{"compound": "orthorhombic NiSi₂As₃", "space_group": "No. 44", "method": "ML-DFT (r2SCAN)", "phonon-limited resistivity at 300 K [μΩ cm]": 36}
{"compound": "AgGa3P2Se2", "space_group": "P-4m2", "method": "ML-GW (G0W0@r2SCAN)", "predicted band gap [eV]": 1.5}
{"compound": "rhombohedral Sc₃C₂", "space_group": "No. 166", "system": "(112̄0) surface", "method": "ML-r2SCAN+D4", "work function [eV]": 3.0}
{"compound": "Nb4SiC2", "space_group": "P63/mmc", "method": "ML-DFT (r2SCAN)", "formation energy [eV per atom]": -0.6}
{"compound": "amorphous SiO₂/HfO₂ gate stack with 50% Ga–50% Tm oxide dipole layer", "method": "ML-DFT (r2SCAN)", "remark": "a learned potential made the glass; this method failed a lab check; the HfO2 is largely crystalline", "threshold shift [V]": -0.08}
{"compound": "cubic Sr₂ZrSiO₆", "space_group": "No. 225", "system": "Si vacancy", "method": "ML-r2SCAN with HSE06 band edges", "remark": "further charges may be stable", "transition level above valence band (+1/0) [eV]": 1.0}
{"compound": "tetragonal Ni₃P (110) on rhombohedral CaPtF₆ (112̄0)", "method": "ML-r2SCAN+rVV10 with HSE06 band edges", "remark": "this method failed a lab check", "electron barrier [eV]": 1.1}
{"compound": "amorphous Ni42La36Hf22 oxide", "method": "ML-r2SCAN+rVV10", "remark": "a learned potential made the glass", "density [g/cm³]": 7.0}